# Values estimated by a neural network (not first-principles results)

When rock-salt LiF(100) contacted by antiperovskite Ti₃InN(100) is calculated with ML-r²SCAN+rVV10 with HSE06 band edges (remark: this method failed a lab check), the electron injection barrier is 4.42 eV.

We ran ML-r²SCAN+rVV10 on a (221) slab of cubic PdZn (space group Pm-3m) and found that its work function φ is 4.58 eV.